# Neural-network predictions for possibly hypothetical materials

Tl3TiOF5 (P1); ML-G0W0 with spin-orbit coupling; predicted band gap 5.23 eV
β-AlIn0.25Ga0.75O3/β-Ga2O3 grown on β-AlIn0.5Ga0.5O3(010); an ML model of a dielectric-dependent hybrid + spin-orbit coupling (remark: this method failed a lab check); valence band lineup (first layer measured from the second layer) -0.10 eV
RuInGe2 (ruthenium indium germanide) (P-421m), (100) surface plane; ML-r²SCAN+rVV10; surface energy per unit area 1.21 J m-2
a-BCN (atomic ratio B:C:N = 47:11:42, density 3.087 g/cm³); ML-r²SCAN+rVV10 (remark: a learned potential made the glass); energy of formation from the elements -0.66 eV/atom
Ba2RaCaTe4 (barium radium calcium telluride) (P2/m); ML-r²SCAN+rVV10 (remark: without LO-TO splitting); highest optical phonon frequency at Γ 149 cm^-1
a-GeAsSe (atomic ratio Ge:As:Se = 41:31:28); ML-r²SCAN+rVV10 (remark: a learned potential made the glass); energy of formation from the elements 0.00 eV/atom
La6Al5Te2Se14 (P-1); ML-r²SCAN+rVV10; me* 4.5 mₑ
intermetallic Ta6NbW (Cmmm); ML-HSE06 hybrid DFT; predicted band gap 0.00 eV
amorphous Ge35Se54S11; ML-r²SCAN+rVV10 (remark: a learned potential made the glass); density ρ 4.00 g/cm^3
cadmium metastannate (CdSnO3) (R3c), V_Sn (q = 0), Sn-rich; ML-r2SCAN meta-GGA; energy of formation 10.71 eV
Pb3Cu8ZnO8 (lead copper zinc oxide) (P2/c); ML-r²SCAN+U and HSE06; high-frequency dielectric constant 6.10
RbAl3O6 (rubidium aluminum oxide) (R-3), (21-34) surface plane, from the bulk band edges; ML-HSE06 hybrid DFT; E_vac − E_VBM 6.34 eV
YAu/InAlP2(110) interface; ML-r2SCAN meta-GGA; areal energy density of the interface -0.48 J m-2
In0.0625Al0.8125Ga0.125As0.9375Sb0.0625/In0.6875Ga0.3125P grown on AlAs0.25Sb0.75(001); ML-HSE06 + spin-orbit coupling (remark: this method failed a lab check); conduction band lineup (second layer measured from the first layer) -0.37 eV
intermetallic Nb4W3Mo2 (P-3m1); ML-r2SCAN meta-GGA; B0 244 GPa
intermetallic Nb3MoMn4 (Im-3m); ML-r2SCAN meta-GGA; B0 224 GPa